All results below come from a machine-learned surrogate that estimates what the named method would give; none is a calculation or measurement. Some random noise has been added.

For a defect pair of a B substitutional and a N substitutional in α-germanium, the ML-estimated HSE06 hybrid DFT pair binding energy (neutral defects, energy cost of separating the pair) is 0.7 eV.
The entry for a film of Sn(100) on HfGeO4(001) with F at 1.30 monolayer coverage at the interface (remark: this method failed a lab check: a work of adhesion's change between two substrates) records the ML-estimated r2SCAN+rVV10 work of separation (relaxed, with the impurity staying on whichever surface gives the lower energy) as 0.49 J m-2.
In ML-estimated r2SCAN+rVV10, the relaxed separation work associated with the Ru(0001)/tetragonal zirconia-type HfO2(001) interface after the addition of C at a dose of 2.6e14 cm^-2 (remark: this method failed a lab check: a work of adhesion's change between two substrates) is 1.6 J m-2.
The table lists the ML-estimated HSE06 hybrid DFT binding energy (positive if they attract) (between neutral defects) for Si-site Ga paired with Si-site Ni in zinc blende SiGe (long-range-ordered alloy) as about 0.2 eV.
The table lists the ML-estimated HSE06 hybrid DFT sequential binding energy (energy with which the preformed neutral cluster holds one further neutral interstitial) for the defect in diamond-cubic germanium (Fd-3m) made by adding an interstitial Pt atom to the As3V cluster as 2.75 eV.
Next is the Os(0001)/PdCoO2(01-12) junction incorporating 2.9e14 atoms/cm² of Cl (remark: this method has passed no lab check, and failed one on pairs that react), where ML-estimated r2SCAN+rVV10 puts the relaxed separation energy per unit area at 0.8 J m-2.
The predicted pairing energy (neutral pair from neutral constituents, > 0 is attractive) for the Cr_Si-Pt_i complex in zinc-blende SiGe (an ordered alloy), using ML-estimated HSE06 hybrid DFT, is about 1.8 eV.
If ML-estimated HSE06 hybrid DFT is used for a vacancy whose nearest neighbours include one Mg in diamond-cubic Ge (Fd-3m) with one Cl atom in an interstitial position attached (remark: all defects neutral), the resulting interstitial-to-cluster binding energy is 2.6 eV.
This section concerns the Cr(110)/Zr-ended SrZrO3(101) stack with B at a coverage of 3/4 ML between the layers (remark: this method failed a lab check: a work of adhesion's change between two substrates), whose relaxed work of separation (impurity left on the energetically preferred surface) in ML-estimated r2SCAN+rVV10 is 2.42 J m-2.
Density functional theory with ML-estimated r2SCAN meta-GGA puts the segregation energy per atom (most stable interface position minus a position inside the semiconductor) for ReSi on Si(111) with an interstitial Zr atom at the interface (remark: an idealized interface) at -1.3 eV.
Going by ML-estimated r2SCAN meta-GGA, the solute segregation energy (energy with the dopant at its preferred interface site less that with it in the semiconductor) for an extra Ti atom between lattice sites placed at the Co-on-Si(100) interface (remark: an idealized interface) should be -1.1 eV.
Evaluating the segregation energy (energy change on moving the dopant from inside the semiconductor to its most stable interface site) for substitutional Sb on the Si site sitting between the ZrGa (relaxed from COD 1522708) film and the Si(110) surface (remark: an idealized interface) with ML-estimated r2SCAN meta-GGA gives about -1.2 eV.
Checked the ML-estimated r2SCAN meta-GGA film-substrate work of separation (including relaxation, with the impurity remaining on the surface where it is more stable) for the Ni(111)/IrO2(110) junction incorporating S at a coverage of 0.20 ML (remark: not checked against measurements) and got 1.6 J m-2.
